Output of a DFT surrogate

formula & space group & system & theory & remark & result \\
\hline
Ge45Se22Ag21Si12 glass & - & - & ML-r²SCAN+rVV10 & a learned potential made the glass & density (d) 5.7 g/cm3 \\
Cu3AuS2 & No. 72 & - & ML-DFT-r2SCAN & - & high-frequency dielectric constant ε∞ 9 \\
CaBiVO5 & No. 61 & Ca_i defect, in the growth that favours it most & ML-r²SCAN with HSE06 band edges & further charges may be stable & E_form (EF at midgap) 2.0 eV \\
CoNi2Rh & No. 139 & - & ML-DFT-r2SCAN & - & shear elastic modulus 99 GPa \\
Ba6Ti3Pd4S2O22 & No. 123 & - & ML-r²SCAN+rVV10 & - & conduction-band effective mass 1.0 m_0 \\
La12Sc2Zn3NiF4 & No. 148 & - & ML-r²SCAN+U & without LO-TO splitting & ω_max(Γ) 241 cm-1 \\
CsK2Ho(PO4)2 & No. 164 & Zr_Ho defect, in the growth that favours it most & ML-r²SCAN with HSE06 band edges & further charges may be stable & E_form (EF at midgap) -0.4 eV \\
Ta2O5/La2O3-doped HfO2 glass (2.6 mol% Ta2O5 and 1 mol% La2O3) & - & - & ML-r²SCAN with HSE06's shift & a learned potential made the glass; this method failed a lab check & predicted E_Tauc 5.3 eV \\
Zr5PdSb3 & P63/mcm & Pd and Sb on each other's sites, charge: 0 & ML-DFT-r2SCAN & - & formation energy of a close antisite pair 1.6 eV \\
P2/c ZnWO4(010) on Pnma SrCaSi(100), fit 2 & - & - & ML-r²SCAN+rVV10 with HSE06 band edges & - & VBO (ZnWO4 relative to SrCaSi) -3.9 eV \\
CsKLiBr3 & No. 63 & - & ML-DFT-r2SCAN & - & optical dielectric constant calculated with r2SCAN 2.6 \\
CoSrMoF6 & No. 149 & - & ML-r²SCAN+U & - & conduction-band effective mass 23 m_0 \\
Ca3Cd2As4 & No. 12 & - & ML-DFT-r2SCAN & - & shear elastic modulus 29 GPa \\
Ba2Mg6In3 & No. 189 & - & ML-DFT-r2SCAN & - & predicted VBM–CBM gap 0.0 eV \\
bilayer PdS2 & - & - & ML-r²SCAN+rVV10 & this method failed a lab check & interfacial work of separation 0.40 J m-2 \\
Ca8P2N3 & No. 12 & (10-1) surface & ML-DFT-PBEsol & - & workfunction 2.6 eV \\
Th2ZnC2 & No. 15 & - & ML-DFT-r2SCAN & - & predicted VBM–CBM gap 0.0 eV \\
Ni2OBr3 & No. 12 & - & ML-r²SCAN+U & - & predicted VBM–CBM gap 0.3 eV \\
B2Mo2PbO10 & No. 143 & - & ML-DFT-r2SCAN & - & static dielectric constant κ 15 \\
LaIr2/InGaAs2(110) interface & - & - & ML-r²SCAN with HSE06 band edges & this method failed a lab check & electron barrier height -0.1 eV \\
Y12HfMg6Ti2Bi6 & No. 162 & - & ML-r²SCAN+rVV10 & - & formation enthalpy -0.5 eV per atom \\
amorphous Sb16Si6Ge45S33 & - & - & an ML model of a learned potential & - & mass per unit volume 4.1 g/cm3 \\
GdB2/6H-SiC(0001) interface & - & - & ML-r²SCAN with HSE06 band edges & this method failed a lab check; 4f levels left out & electron barrier height 1.1 eV \\
Sr3Zn16In3Cu8 & No. 10 & - & ML-DFT-r2SCAN & - & predicted VBM–CBM gap 0.0 eV \\
orthorhombic Bi2TeO6(110) covered by tetragonal Mn2Au(001) & - & - & ML-r²SCAN+rVV10 & this method failed a lab check & separation work 3.0 J m-2 \\
RbH2Cl3O9 & No. 1 & (1-10) surface & ML-r²SCAN+rVV10 & - & surface energy γ 0.2 J m-2 \\
Zr2U3Al4In6Cl30 & No. 13 & - & ML-r²SCAN+U+rVV10 & - & formation enthalpy -1.7 eV per atom \\
KSrFe3O6 & No. 20 & - & ML-DFT-HSE06 & - & high-frequency dielectric constant ε∞ 3.6 \\
ML SnSe contacted by IrO2(110) & - & - & ML-r²SCAN+rVV10 with HSE06 band edges & this method failed a lab check & electron barrier height 0.9 eV \\
Ni on Ga2AsP(110) & - & - & ML-r²SCAN with HSE06 band edges & this method failed a lab check & electron barrier height 1.0 eV \\
ZnCrO2 & No. 12 & - & ML-r²SCAN+U & - & effective mass of holes 1.8 m_0 \\
Sc7Cd6Ga6Ag7 & Imma & - & ML-PBEsol+SOC & - & electrical resistivity at 300 K 56 μΩ-cm \\